Estimates for ideal, clean interfaces

Calculations on a 3C-Ag(100)/orthorhombic SrBi₂Ta₂O₉(100) junction with ML-predicted r²SCAN+rVV10 (remark: this method failed a lab check: work of separation) yield a work of separation of 0.85 J/m².
With ML-predicted r²SCAN+rVV10, we obtain for Cmcm NaAlF4(010) on Ia-3 Lu2O3(110) a work of separation of 1.28 J/m².
Calculations on a cubic LaMg₂(111)/hexagonal Ti₂GaC(0001) junction with ML-predicted r²SCAN+rVV10 yield a work of separation of 2.92 J/m².
With ML-predicted r²SCAN+rVV10, we obtain for a cubic ZrRu(110)/cubic SiGe(110) junction (remark: this method failed a lab check: work of separation) a work of separation of 3.61 J/m².
With ML-predicted r²SCAN+rVV10, we obtain for a hexagonal Re(0001)/orthorhombic Pb₂OClF(010) junction (remark: this method failed a lab check: work of separation) a work of separation of 0.69 J/m².
Calculations on Fm-3m HgPo(100) on Fm-3m YH2(111) with ML-predicted r²SCAN+rVV10 yield a work of separation of 1.86 J/m².
Calculations on P43212 Cu2S(101) on Fm-3m CaS(100) with ML-predicted r²SCAN+rVV10 yield a work of separation of 0.68 J/m².
With ML-predicted r²SCAN+rVV10, we obtain for a pyrite-type PdSb₂(110)/CsCl-type HoMg(110) junction a work of separation of 2.7 J/m².